- Al3Co2GaO9 (P-3, #147), Si_{Al} defect, at the allowed chemical potentials that minimize its formation energy: ML-r2SCAN with HSE06 band edges (remark: further charges may be stable) formation energy with the Fermi level at midgap 0.74 eV
- GaAsSb (Sb content 93.75%)/InAlP (In content 50%), coherently strained to (110)-oriented Ge: ML-HSE06 + spin-orbit coupling (remark: this method failed a lab check) valence band step from In0.5Al0.5P to GaAs0.0625Sb0.9375 1.85 eV
- Ag4BaSb2 (R-3m, #166), Ag–Sb exchange defect, charge: 0: ML-r2SCAN energy cost of swapping two nearby atoms 1.53 eV
- ScHfNi4 (F-43m): ML-r2SCAN ρ(300 K) 27.1 micro-ohm cm
- Re(0001) bonded to 4H-structured SiC(10−10): ML-r2SCAN+rVV10 (remark: this method failed a lab check) ideal work of separation (W_sep) 3.71 J m⁻²
- MnRu3Si4 (P1, #1): ML-r2SCAN ρ(300 K) 94 micro-ohm cm
- In0.875Al0.125As0.5P0.5/InAlAs (In content 75%), coherently strained to (001)-oriented InP: ML-HSE06 + spin-orbit coupling (remark: this method failed a lab check) conduction band step from In0.875Al0.125As0.5P0.5 to In0.75Al0.25As -0.05 eV
- Al2PdScZn (P4/nmm, #129): ML-r2SCAN K0 104 GPa
- Li2Mo2O7 (P-1, #2): ML-HSE06 predicted band-gap energy 4.74 eV
- CsNaNb2O4 (P-3m1, #164): ML-r2SCAN predicted band-gap energy 1.28 eV
- Nb2O9Sr3Zn (P2_1, #4), Nb–Zn exchange defect, charge: 0: ML-r2SCAN energy cost of swapping two nearby atoms 1.06 eV
- La6WZn (I4/mmm, #139): ML-r2SCAN K0 34.0 GPa
- melt-quenched amorphous Si54H25C13N8 (mass density 2.342 g cm⁻³): ML-r2SCAN+rVV10 (remark: a learned potential made the glass) Young's modulus E 121 GPa
- ordered In0.875Al0.125Sb (F-43m, #216), Ni_{In} defect: an ML model of the study of a defect (r2SCAN+rVV10, against HSE06's band edges) (remark: further charges may be stable) E_form (mid-gap Fermi level, growth conditions favoring the defect) 1.83 eV
- Zr5Pb3 on an InAlAs2(001) substrate: ML-r2SCAN interfacial energy -0.35 J m⁻²
- Ac6Ba7BiO18 (R-3, #148): ML-r2SCAN and HSE06 ε(0) 23.0
- Mn4Si4Ta5 (I4/m, #87): ML-r2SCAN modulus of rigidity (G) 116 GPa
- B2C3Co3Mn2Y4 (P-43n, #218): ML-PBEsol ρ(300 K) 114 micro-ohm cm
- Mn in Ag at 600 K: ML-r2SCAN free energy of grain boundary segregation -0.01 eV
- AsBaHgPSr (Cmce, #64): ML-HSE06 predicted band-gap energy 0.81 eV
- Cmcm BaPd(010) on P-31m CdAs2O6(10-10), fit 2: ML-r2SCAN+rVV10 with HSE06 band edges (remark: this method failed a lab check) n-type SBH 0.12 eV
- O24SbSc7Y8 (P-1, #2): ML-r2SCAN (remark: without LO-TO splitting) ω_max(Γ) 660 1/cm
- Ni3Pt (P6_3/mmc, #194), (10-10) surface: ML-r2SCAN vacuum work function 4.87 eV
- Cu2Y3Zn7 (R-3m, #166), (0001) surface: ML-r2SCAN E_surf 1.36 J m⁻²
- Ag2Bi2S5Zn (Cm, #8), Ag_{Zn} defect, at the allowed chemical potentials that minimize its formation energy: ML-r2SCAN with HSE06 band edges (remark: further charges may be stable) formation energy with the Fermi level at midgap -0.20 eV
- Mo5RbSe8 (C2/m, #12): ML-HSE06 predicted band-gap energy 0.08 eV
- Ga2RhAuS6 (R3), (11-23) surface: ML-r2SCAN+rVV10 ionisation energy 5.82 eV
- Rh(111) on Mo2C(111) (ζ-Fe2N structure): ML-r2SCAN+rVV10 (remark: this method failed a lab check) ideal work of separation (W_sep) 4.26 J m⁻²
- melt-quenched amorphous (TeO2)0.354(HfO2)0.298(SiO2)0.243(B2O3)0.105: ML-r2SCAN (remark: a learned potential made the glass) DC dielectric constant 10.7
- BBi2Nb4 (I4/m, #87): ML-r2SCAN plasma energy ħω_p 2.71 eV
- Li2PdI2Cl4 (I4/mmm): ML-r2SCAN and r2SCAN+rVV10 electronic part of the relative permittivity (εel) 8.8
- Ba(BF4)2 (P-4n2): ML-r2SCAN heat of formation -3.46 eV/atom